CaRh6SiSb3 [P-6m2, #187] | ML-r2SCAN meta-GGA | elastic stiffness constant C11: 269 GPa
Ta5Rh [Cmmm, #65] | ML-r2SCAN meta-GGA | elastic stiffness constant C11: 316 GPa
silver gallium selenide [I-42d, #122] | ML-r2SCAN meta-GGA | elastic stiffness constant C11: 76 GPa
MnIr2Cu [P4/mmm] | ML-r2SCAN meta-GGA | elastic stiffness constant C11: 372 GPa
Tb2Hf2O7 [Fd-3m, #227] | ML-r2SCAN meta-GGA | elastic stiffness constant C11: 338 GPa
BaY4InPd3 [Pmn21, #31] | ML-r2SCAN meta-GGA | elastic stiffness constant C11: 79 GPa
SbYBi [I4/mmm] | ML-r2SCAN+rVV10 | elastic stiffness constant C11: 109 GPa
Cu2GeSe2Te [Cmc21, #36] | ML-r2SCAN meta-GGA | elastic stiffness constant C11: 103 GPa
Ba4Mn3Ga4Ag2Sn4Pt3 [Cmmm, #65] | ML-r2SCAN meta-GGA | elastic stiffness constant C11: 103 GPa
Ba2ZrON2 [P4/nmm, #129] | ML-r2SCAN meta-GGA | elastic stiffness constant C11: 161 GPa
Y8IrAu2 [C2/m, #12] | ML-r2SCAN meta-GGA | elastic stiffness constant C11: 97 GPa
FeMnO2 [P21/c, #14] | ML-r2SCAN+rVV10 | elastic stiffness constant C11: 189 GPa
SmYAlIn2Cu3 [I4/mmm, #139] | ML-r2SCAN meta-GGA | elastic stiffness constant C11: 152 GPa
C7H8BiO7 [P3221, #154] | ML-r2SCAN+rVV10 | elastic stiffness constant C11: 42 GPa
Sr2CuP2 [C2/m, #12] | ML-r2SCAN+rVV10 | elastic stiffness constant C11: 114 GPa
SrBiPO5 [P-1, #2] | ML-r2SCAN meta-GGA | elastic stiffness constant C11: 92 GPa
BaSc2Al2 [I4/mmm, #139] | ML-r2SCAN meta-GGA | elastic stiffness constant C11: 72 GPa
Rh6Cu5Al [Cmmm, #65] | ML-r2SCAN meta-GGA | elastic stiffness constant C11: 324 GPa
PrCa2Au [Cmcm, #63] | ML-r2SCAN meta-GGA | elastic stiffness constant C11: 51 GPa
HgZrTi2O7 [C2, #5] | ML-r2SCAN meta-GGA | elastic stiffness constant C11: 207 GPa
C3HBrTe3 [P21/c, #14] | ML-r2SCAN+rVV10 | elastic stiffness constant C11: 32 GPa
Zr3Ti9Mn8Ga4 [P2/c, #13] | ML-r2SCAN meta-GGA | elastic stiffness constant C11: 179 GPa
Ti5Ir4Pd [P4/mmm, #123] | ML-r2SCAN meta-GGA | elastic stiffness constant C11: 372 GPa
Ho3Y5O12 [I212121, #24] | ML-r2SCAN and HSE06 | elastic stiffness constant C11: 231 GPa